ML-DFT-r2SCAN predicts that a Ru$_{2}$P contact on GaN(000-1) has an interfacial energy σ of 1.76 J/m².